{"formula": "Sc2O3", "sg": "Ia-3", "case": "carbon substituting for oxygen, growth conditions most conducive to defect formation", "xc": "ML-r2SCAN with HSE06 band edges", "remark": "further charges may be stable", "formation energy at the VBM for charge state +2 [eV]": -1.93}
{"formula": "YMo2BiO9", "sg": "C2/c", "case": "O vacancy, in the growth that favours it most", "xc": "ML-r2SCAN with HSE06 band edges", "remark": "further charges may be stable", "formation energy at the VBM for charge state +2 [eV]": -4.18}
{"formula": "NbON", "sg": "C2/m", "case": "nitrogen-on-oxygen antisite, growth conditions most conducive to defect formation", "xc": "ML-r2SCAN with HSE06 band edges", "remark": "further charges may be stable", "formation energy at the VBM for charge state +2 [eV]": 0.27}
{"formula": "La3ZnAlS7", "sg": "P6_3", "case": "silicon substituting for sulfur, growth conditions most conducive to defect formation", "xc": "ML-r2SCAN with HSE06 band edges", "remark": "further charges may be stable", "formation energy at the VBM for charge state +2 [eV]": 0.18}
{"formula": "Sr2BeTeO6", "sg": "I4/m", "case": "vanadium substituting for beryllium, growth conditions most conducive to defect formation", "xc": "ML-r2SCAN with HSE06 band edges", "remark": "further charges may be stable", "formation energy at the VBM for charge state +2 [eV]": -3.63}
{"formula": "Cd2Si3HgAs4N2", "sg": "Pmmm", "case": "interstitial Si, in the growth that favours it most", "xc": "ML-r2SCAN with HSE06 band edges", "remark": "further charges may be stable", "formation energy at the VBM for charge state +2 [eV]": 3.17}
{"formula": "CaBi6V4O20", "sg": "P-1", "case": "N on O's site, in the growth that favours it most", "xc": "ML-r2SCAN with HSE06 band edges", "remark": "further charges may be stable", "formation energy at the VBM for charge state +2 [eV]": 0.33}
{"formula": "Tl2TiO5", "sg": "Pnma", "case": "oxygen self-interstitial, growth conditions most conducive to defect formation", "xc": "ML-r2SCAN with HSE06 band edges", "remark": "further charges may be stable", "formation energy at the VBM for charge state +2 [eV]": 0.25}